Task: estimate the ML-r2SCAN+rVV10 result for the C13H9BrN4(33-1) surface [Cc].
Answer: surface energy γ 0.13 J/m2

Q: What does ML-r2SCAN meta-GGA give for the (20-3) surface of LiAg7Ga8O16 [C2/m]?
A: The surface energy γ is 0.90 J/m2.

Q: What does ML-r2SCAN meta-GGA give for the (10-10) surface of Mg2AuIn8 [P-3m1]?
A: The surface energy γ is 0.45 J/m2.

Q: What does ML-r2SCAN meta-GGA give for the MnGa2TeS3(10-2) surface [P1]?
A: The surface energy γ is 0.52 J/m2.

Task: estimate the ML-r2SCAN meta-GGA result for the CaZr9N5O2(110) surface [Pm-3m].
Answer: surface energy γ 1.75 J/m2

Task: estimate the ML-r2SCAN meta-GGA result for the Y7InN7(111) surface [P4/nmm].
Answer: surface energy γ 1.16 J/m2

Task: estimate the ML-r2SCAN meta-GGA result for the (011) surface of CuSiAsTe [Pmn21].
Answer: surface energy γ 0.45 J/m2

Task: estimate the ML-r2SCAN meta-GGA result for the (112) surface of Cu2Pt3Mg [P4/mmm].
Answer: surface energy γ 1.69 J/m2

Task: estimate the ML-r2SCAN meta-GGA result for the Li3Y2Ge5(010) surface [Ibam].
Answer: surface energy γ 0.68 J/m2

Q: What does ML-r2SCAN meta-GGA give for the (110) surface of RbLuMo2O8 [C2/c]?
A: The surface energy γ is 0.54 J/m2.

Task: estimate the ML-r2SCAN+rVV10 result for the SiAsTe3(10-14) surface [R-3].
Answer: surface energy γ 0.30 J/m2

Q: What does ML-r2SCAN meta-GGA give for the (010) surface of K3Li3P2S4O4 [P21]?
A: The surface energy γ is 0.29 J/m2.